# A fitted model's guesses for real and hypothetical materials

ML-r2SCAN meta-GGA run on AlY₆NbBa₂ [R3̄m, #166] finished: lowest plasmon = 10.4 eV
ML-r2SCAN+rVV10 run on La₈P₃NPo₄ [R3̄m, #166] finished: lowest plasmon = 9.3 eV
ML-r2SCAN meta-GGA run on In₅PtRh₄ [P3̄1m, #162] finished: lowest plasmon = 12.6 eV
ML-r2SCAN meta-GGA run on Ir₈CoMg₆ [C2/m, #12] finished: lowest plasmon = 18.3 eV
ML-r2SCAN meta-GGA run on Zn₂Au₄In [I4/mmm, #139] finished: lowest plasmon = 9.6 eV
ML-r2SCAN meta-GGA run on Zr₂Sc₃SbAu₁₂O₆ [P4/mmm, #123] finished: lowest plasmon = 10.2 eV
ML-r2SCAN meta-GGA run on InSn₅Pd₆ [Cmmm, #65] finished: lowest plasmon = 13.3 eV
ML-r2SCAN+rVV10 run on Bi₂PtGe [R3̄m, #166] finished: lowest plasmon = 14.7 eV
ML-r2SCAN meta-GGA run on Mg₅Rh₃ [P6̄2m, #189] finished: lowest plasmon = 12.0 eV
ML-r2SCAN meta-GGA run on In₄NiY [Cmcm, #63] finished: lowest plasmon = 12.4 eV
ML-r2SCAN meta-GGA run on TaCrCoTc [P1] finished: lowest plasmon = 15.0 eV
ML-r2SCAN meta-GGA run on Ir₄Mg₄Ba₃ [Immm, #71] finished: lowest plasmon = 8.8 eV
ML-r2SCAN meta-GGA run on Zn₉Pd₂Sr [I4₁/amd, #141] finished: lowest plasmon = 11.7 eV
ML-r2SCAN+rVV10 run on Y₈SeS₃ [R3̄m, #166] finished: lowest plasmon = 14.4 eV
ML-r2SCAN meta-GGA run on AlZn₃Ag₄Sr₂ [P4̄m2, #115] finished: lowest plasmon = 9.0 eV
ML-r2SCAN meta-GGA run on GaRuCaSr [P6₃mc, #186] finished: lowest plasmon = 8.4 eV
ML-r2SCAN meta-GGA run on Mn₂MgLa₂ [C2/c, #15] finished: lowest plasmon = 11.5 eV
ML-r2SCAN meta-GGA run on Ir₅Zr₆Ba₄ [R3, #146] finished: lowest plasmon = 11.3 eV
ML-r2SCAN meta-GGA run on Zn₂FeEr [C2, #5] finished: lowest plasmon = 13.8 eV
ML-r2SCAN meta-GGA run on Pt₂Pd₃Cu₂In₅Nb [P6̄2m, #189] finished: lowest plasmon = 12.2 eV
ML-r2SCAN meta-GGA run on Pd₉Bi₅Sn₆Ag₄Ni₆ [P2₁/m, #11] finished: lowest plasmon = 13.1 eV
ML-r2SCAN meta-GGA run on Pt₂Ni₃Cd₄Y₅Ba [R3m, #160] finished: lowest plasmon = 11.5 eV
ML-r2SCAN meta-GGA run on InPd₅Te [P4/mmm, #123] finished: lowest plasmon = 15.9 eV
ML-r2SCAN meta-GGA run on AgPtTi₂ [P4/mmm, #123] finished: lowest plasmon = 11.9 eV
ML-r2SCAN meta-GGA run on PdPtSc [Imma, #74] finished: lowest plasmon = 10.1 eV
ML-r2SCAN meta-GGA run on Sc₄RhW [P6̄m2, #187] finished: lowest plasmon = 12.2 eV
ML-r2SCAN meta-GGA run on RhIrAl₄ [C2/m, #12] finished: lowest plasmon = 19.3 eV
ML-r2SCAN meta-GGA run on La3Fe10B4P8Ir6 [P-3m1] finished: lowest plasmon = 19.2 eV
ML-r2SCAN meta-GGA run on Sn₂Au₃Ag₂ [C2/m, #12] finished: lowest plasmon = 10.4 eV
ML-r2SCAN meta-GGA run on Mg₄Ba₃ [I4/mmm, #139] finished: lowest plasmon = 8.0 eV
ML-r2SCAN meta-GGA run on ZnNi₄Sc₃ [R3̄m, #166] finished: lowest plasmon = 13.5 eV
ML-r2SCAN meta-GGA run on ScMo [Cmmm] finished: lowest plasmon = 10.7 eV